* Mn3C2 in P-62m: ML-PBEsol electron-phonon resistivity at 300 K 53 uOhm cm